Within ML-HSE06, the (100) surface plane of Ra2SiO4 (Pnma) (from the bulk band edges) is found to have an ionization potential of 5.51 eV.
A neutral O vacancy in Si2Ge2O7 (Fd-3m) (O-rich) was studied in ML-r2SCAN, where its defect formation energy equals 3.65 eV.
The (211) surface plane of Ba9Ca3Be3CdTe16 (P-43m) was studied in ML-r2SCAN, where its surface energy equals 0.45 J/m².
Within ML-r2SCAN+rVV10, the titanium aluminide (101)–ζ-Fe2N-structured divanadium carbide (111) interface (remark: this method failed a lab check) is found to have a work of separation of 3.71 J/m².
Within ML-RPBE, the (114) surface plane of La2In3PoTe9 (P-4m2) is found to have an adsorption energy of H by RPBE of 0.01 eV.
bilayer ThLiP2S6 was studied in ML-r2SCAN+rVV10 (remark: this method failed a lab check), where its work of separation equals 0.231 J/m².
Within ML-r2SCAN, La2CuS4 (P2_1/c) (remark: without LO-TO splitting) is found to have a top optical phonon of 369 cm⁻¹.
Within ML-r2SCAN+rVV10, Ta3TcCl3Br4 (P3m1) is found to have a hole mass of 5.6 m_e.
amorphous Hf58Y28Mg14 oxide was studied in ML-r2SCAN+rVV10 (remark: a learned potential made the glass), where its formation energy equals -3.69 eV/atom.
Within ML-HSE06+SOC, the junction between aluminum antimonide and GaAs0.6875Sb0.3125 on InAs(001) (remark: this method failed a lab check) is found to have a hole barrier from the first layer into the second of -0.28 eV.
The (001) surface plane of Ba12Au14O33 (I-4) was studied in ML-r2SCAN, where its ionization potential equals 4.20 eV.
Within ML-r2SCAN+rVV10, amorphous Bi38As17Sb5Te40 (remark: a learned potential made the glass) is found to have a density of 6.60 g/cm³.
Within an ML model of a dielectric-dependent hybrid+SOC, the junction between calcium hafnate and La0.5Bi0.5ScO3 on KTaO3(001) (remark: this method failed a lab check) is found to have an electron barrier from the first layer into the second of -1.49 eV.
Within ML-r2SCAN, amorphous Si70Ta19Ba11 oxynitride with 32% N (remark: a learned potential made the glass) is found to have an estimated gap with tail states of 2.57 eV.
The (001) surface plane of La2Pd4Ta3 (Cmce) was studied in ML-r2SCAN, where its work function equals 3.12 eV.
a-Ta2O5-In2O3-Al2O3 (30 mol% In2O3 and 19 mol% Al2O3, balance Ta2O5) was studied in ML-r2SCAN with HSE06's shift (remark: a learned potential made the glass; this method failed a lab check), where its estimated Tauc gap equals 4.58 eV.